Within ML-r²SCAN+U, tetragonal niobium zirconium molybdenum oxide (NbZrMoO₆) in P4₂nm, tetragonal is found to have a formation energy of -2.9 eV per atom.
Within ML-r2SCAN, orthorhombic lithium calcium silicide (LiCaSi₂) in Pnma, orthorhombic is found to have a bulk modulus of 51 GPa.
monoclinic scandium arsenide (Sc₅As₂) in C2/c, monoclinic was studied in ML-r2SCAN, where its plasma frequency equals 1.5 eV.
Within ML-r2SCAN, Zr5Sc6Pt9 in Pm-3m is found to have a plasma frequency of 4.4 eV.
A neutral vacancy on the Cu sublattice in monoclinic Sc₂PtCu intermetallic in P2₁/m, monoclinic (Cu-rich) was studied in ML-r2SCAN, where its formation energy equals 0.9 eV.
Within ML-r2SCAN, a (111) slab of tetragonal nickel iridium arsenide (NiIrAs) in P4/nmm, tetragonal is found to have a work function of 5.0 eV.
A (001) slab of orthorhombic Ge₈SnO in C222₁, orthorhombic was studied in ML-r2SCAN, where its work function equals 4.8 eV.
Within ML-r2SCAN, amorphous Ta35Y35S30 oxide (remark: a learned potential made the glass) is found to have an estimated gap with tail states of 3.8 eV.
tetragonal CdBe₄(CN₂)₅ in P4₂/mmc, tetragonal was studied in ML-r²SCANh, where its static dielectric constant equals 6.0.
KNbO3/AgNbO3 on PbZr0.25Ge0.75O3(001) was studied in an ML model of a dielectric-dependent hybrid + SOC (remark: this method failed a lab check), where its hole barrier from the first layer into the second equals -0.8 eV.
Within ML-r²SCAN, quasi-harmonic to first order, Ca4Ni36SnGeAs18 in R-3m is found to have a mean linear thermal expansion at 300 K by r2SCAN of 14 10⁻⁶/K.
Rb4OIBr in Cmcm was studied in ML-r²SCAN+rVV10, where its mean electron effective mass equals 0.4 electron masses.